Estimated by a model fitted to DFT

| Compound | Symmetry | System | Functional | Remark | Result |
|---|---|---|---|---|---|
| NiSi | Pnma | K migration by the vacancy mechanism, orthorhombic, on Si's site, paired with a vacancy of Si | surrogate r2SCAN | - | migration barrier 2.14 eV |
| CaF2 | Fm-3m | In on Ca's site next to interstitial H | surrogate HSE06 | - | binding energy (positive if they attract) (In_Ca(+1) + H_i(+1) → In_Ca–H_i(+2)) -0.31 eV |
| sinoite (Si₂N₂O) | - | vacancy–strontium defect pair (V_N–Sr_Si) | ML-predicted HSE06 | shallow levels aren't counted | transition level above valence band (+2/+1) 0.69 eV |
| TiO2 | I41/amd | Sn migration by the interstitial mechanism, anatase, charge +2 | estimated HSE06 | - | migration barrier 1.34 eV |
| wurtzite GaN | P63mc | Al on Ga's site next to Na on Ga's site | surrogate HSE06 | - | binding energy (positive if they attract) (Fermi level at the conduction band's bottom) 0.04 eV |
| zircon-type HfSiO₄ | - | antimony diffusing interstitially, charge state 0 | ML-r2SCAN | - | migration barrier 0.44 eV |
| diamond cubic Si | - | silicon–manganese defect pair (Siᵢ–Mnᵢ) | ML-predicted HSE06 | shallow levels aren't counted | transition level above valence band (+1/0) 0.91 eV |
| 4H-SiC | P63mc | I on C's site next to K on C's site | estimated HSE06 | - | binding energy (positive if they attract) (I_C(+2) + K_C(-1) → I_C–K_C(+1)) 2.59 eV |